Properties predicted by machine learning for real and hypothetical materials.

crystal, space group, system, theory, remark, result
cubic HfAg2Cd, Fm-3m, (110) face, an ML model of the study of adsorption in HSE06+D4 (starting from r2SCAN's structures), -, E_ads of CO (HSE06+D4) -2.49 eV
orthorhombic Se2Rh, Immm, -, ML-r²SCAN, -, G 46.8 GPa
amorphous Hf0.9Be0.1O1.9 on Si, -, -, ML-r2SCAN with hybrid band edges, a learned potential made the glass; this method failed a lab check, "conduction band offset (CBO, barrier for electrons) 1.58 eV"
triclinic C28H30O2Mo2, P-1, -, ML-r2SCAN+rVV10, -, hole eff. mass 17.2 m_0
tetragonal niobium dioxide, I4_1/a, Cl_O defect, ML-DD-RSH-CAM, further charges may be stable, transition level ε(+/0) measured from the VBM 1.16 eV
triclinic C10H19NO6, P1, -, ML-r2SCAN+rVV10, -, conduction-band effective mass 6.5 m_0
amorphous K30Si29N41 (2.477 g/cm3), -, -, ML-r2SCAN+rVV10, a learned potential made the glass, E 61 GPa
Ca2ZrO4, Imma, -, ML-r²SCAN, -, hole eff. mass 2.46 m_0
amorphous Sb55Se45, -, -, ML-r2SCAN+rVV10, a learned potential made the glass, dens. 5.54 g/cm3
ZrAl3 on an InAs (001) substrate, -, -, ML-r2SCAN with HSE06 band edges, this method failed a lab check, electron barrier height -0.48 eV
rhombohedral GdCoH6, R-3m, -, ML-r²SCAN, without LO-TO splitting, highest Γ-point phonon frequency 1901 cm-1
orthorhombic CaGeN2, Cmce, (010) face, ML-r²SCAN, -, VBM depth below vacuum 3.05 eV
rhombohedral Hf4Ti2Pb3O15, R-3, "V_O^0 defect, O-rich", ML-r²SCAN, -, defect formation enthalpy ΔHf 5.38 eV
Cu3TaSe3Te, R3m, -, ML-r²SCAN, -, high-frequency dielectric constant 6.96
R-3m Cs2O (0001) on Pm-3m Sc3InN (100), -, -, ML-r2SCAN+rVV10, this method failed a lab check, work of separation (WoS) 0.32 J m-2
Zr8Mn2Pd3Pt6, P6/mmm, "neutral Pt vacancy, Pt-rich", ML-r²SCAN, -, defect formation enthalpy ΔHf 2.81 eV
Fe(110) on BaO(001) (rock salt structure), -, -, ML-r2SCAN+rVV10 with HSE06 band edges, -, electron barrier height 0.68 eV
monoclinic NaMoFeOsO6, P2_1, "molybdenum–sodium anti-site defect pair, charge: 0", ML-r2SCAN+U, -, formation energy of a close antisite pair 2.32 eV
amorphous Mg39Si46S15, -, -, ML-r2SCAN with HSE06's shift, a learned potential made the glass; this method failed a lab check, predicted Tauc band gap 2.05 eV
single-layer HfSe2 contacted by Ti2CCl2, -, -, ML-r2SCAN+rVV10 with HSE06 band edges, this method failed a lab check, electron barrier height 0.25 eV
I4_1/amd YSi2 (001) deposited on P-31m Li2ZrF6 (10-10), -, -, ML-r2SCAN+rVV10 with HSE06 band edges, this method failed a lab check, electron barrier height 2.35 eV
triclinic K2SnO2, P-1, (-113) face, ML-r2SCAN+rVV10, -, VBM depth below vacuum 3.22 eV
lithium niobate-structured LiTaO3 (10−10) covered by AgMg (110), -, -, ML-r2SCAN+rVV10 with HSE06 band edges, -, electron barrier height 0.73 eV
AgIn5Se8, P-42m, -, ML-r²SCAN, -, ΔHf -0.64 eV atom⁻¹